Output of a DFT surrogate for known or invented materials (not simulated directly).

Q: What does ML-HSE06 + SOC give for the junction between Ga0.75In0.25As and Ge0.15625Si0.84375, (110) orientation, at the in-plane lattice constant of GaAs (remark: this method failed a lab check)?
A: The Ev(In0.25Ga0.75As) - Ev(Si0.84375Ge0.15625) is 0.1 eV.